Estimated by a model fitted to DFT

According to ML-predicted HSE06, the complex formed by a molybdenum substitutional on hafnium and a potassium interstitial defect in monoclinic HfO2 has a pairing energy (isolated defects minus complex) for (Mo_Hf-K_i)[3-] formed from Mo_Hf[3-] + K_i[0] of 1.22 eV.
According to estimated HSE06, the complex formed by a silver substitutional on zinc and a bromine substitutional on oxygen in ZnO has a pairing energy (isolated defects minus complex) for p-type limit, E_F = E_v of 0.14 eV.
At the ML-estimated HSE06 level, the complex formed by an yttrium substitutional on indium and a zinc substitutional on indium in InP shows a pairing energy (isolated defects minus complex) for (Y_In-Zn_In)[1-] formed from Y_In[0] + Zn_In[1-] of 0.02 eV.
At the ML-predicted HSE06 level, the complex formed by aluminum on a lattice site and a copper interstitial defect in C (space group Fd-3m) shows a pairing energy (isolated defects minus complex) for (Al_C-Cu_i)[0] formed from Al_C[1-] + Cu_i[1+] of 1.73 eV.
At the ML-estimated HSE06 level, Ta on Zr's site next to Ti on Zr's site in monoclinic ZrO2 (space group P21/c) shows a pairing energy (isolated defects minus complex) for (Ta_Zr-Ti_Zr)[2-] formed from Ta_Zr[0] + Ti_Zr[2-] of 0.06 eV.
According to ML-HSE06, the complex formed by a calcium substitutional on germanium and a hafnium substitutional on germanium in argutite (GeO2) has a pairing energy (isolated defects minus complex) for (Ca_Ge-Hf_Ge)[2+] formed from Ca_Ge[2+] + Hf_Ge[0] of 0.24 eV.
According to estimated HSE06, the complex formed by a gallium substitutional on oxygen and a chromium interstitial defect in tetragonal SrTiO3 (space group I4/mcm) has a pairing energy (isolated defects minus complex) for (Ga_O-Cr_i)[1+] formed from Ga_O[0] + Cr_i[1+] of 0.61 eV.
At the surrogate HSE06 level, the complex formed by a silver substitutional on hafnium and a silver substitutional on zirconium in ordered Hf0.5Zr0.5O2 (space group Pc) (ordered alloy phase) shows a pairing energy (isolated defects minus complex) for (Ag_Hf-Ag_Zr)[4-] formed from Ag_Hf[2-] + Ag_Zr[2-] of 0.19 eV.